- Ga5As3S3 (Cm, monoclinic), (010) slab: ML-DFT (r2SCAN) ionization potential 5.84 eV
- P-3m1 Ge2Sb2Te5 (0001)/C2/c Ta2O5 (100) interface: ML-r2SCAN+rVV10 (remark: this method failed a lab check) work of interfacial separation 0.32 J m⁻²
- F-43m ZnS (110)/P-1 Ca2V2O7 (001) stack: ML-r2SCAN+rVV10 with HSE06 band edges hole barrier from the film into the substrate 2.28 eV
- Li2PbCdF8 (Cmmm): ML-hybrid DFT (HSE06) high-frequency relative permittivity 2.32
- crystalline Ir3Ru electrode on Al2O3: ML-DFT (r2SCAN) (remark: a learned potential made the glass) work per unit area to separate the interface without relaxation 1.28 J m⁻²
- LaMg4Zn2 (Cmmm, orthorhombic): ML-DFT (r2SCAN) formation energy -0.19 eV/atom
- W (111)/single-layer GaSe: ML-r2SCAN+rVV10 energy per unit area to separate the interface into unrelaxed slabs 3.66 J m⁻²
- Pm-3m HoTl (110) contact on Fm-3m LiI (110): ML-r2SCAN+rVV10 with HSE06 band edges (remark: this method failed a lab check; 4f levels left out) n-type Schottky barrier 1.73 eV